Machine-learning estimates for possibly hypothetical materials (not simulated directly):

Y₄₄Ge₁₀Ir₁₈Rh [Immm, orthorhombic] by ML-DFT-r2SCAN => D(E_F) 0.525 per eV per atom
Cs₃YHo₂P₆Pt₈ [P4mm, tetragonal] by ML-DFT-r2SCAN => D(E_F) 0.425 per eV per atom
Zr3Ir12Al [P4/mmm] by ML-DFT-r2SCAN => D(E_F) 0.74 per eV per atom
CsAm₂F₈ [C2/m, monoclinic] by ML-DFT-r2SCAN => D(E_F) 0.79 per eV per atom
CaPt₄Sn [F4̄3m, cubic] by ML-DFT-r2SCAN => D(E_F) 0.61 per eV per atom
Y₅Zn₃ [P6₃/mcm, hexagonal] by ML-DFT-PBEsol => D(E_F) 1.17 per eV per atom
Sr3Hf9Ti5N18 [Ibam] by ML-DFT-r2SCAN => D(E_F) 0.230 per eV per atom
ScNiRu₂Sn [P4/mmm, tetragonal] by ML-DFT-r2SCAN => D(E_F) 0.380 per eV per atom